Formula, Symmetry, Theory, Normal-incidence reflectivity from ε∞
triclinic BaCs2P2O7, P1, ML-DFT-r2SCAN, 0.054
monoclinic SrLaRbTe3, C2, ML-r2SCAN and r2SCAN+rVV10, 0.16
orthorhombic TaMg2O3N, Cmc2_1, ML-DFT-HSE06, 0.12
monoclinic PbPd2La4Ba2Cs2O12, Cc, ML-DFT-HSE06, 0.13